Learned estimates of DFT results for real and hypothetical materials

crystal; space group; method; remark; highest optical phonon frequency at Γ [cm-1]
hexagonal Ba2AlSb2As; P63/mmc; ML-r²SCAN; without LO-TO splitting; 344
rhombohedral Nb35B20C12N8; R3m; ML-r²SCAN; without LO-TO splitting; 802
K3InN2; Ibam; ML-r²SCAN; without LO-TO splitting; 482
trigonal NiCoMnCl6; P-3m1; ML-r2SCAN+U; without LO-TO splitting; 299
Li2SnHgSeS3; P-62m; ML-r²SCAN; without LO-TO splitting; 396
CaY2ZrS6; C2/m; ML-r2SCAN+rVV10; without LO-TO splitting; 329
Ca9Sn3N2; P-3m1; ML-r²SCAN; without LO-TO splitting; 429
rhombohedral Th3Bi3Te2Se3S6; R3m; ML-r2SCAN+rVV10; without LO-TO splitting; 289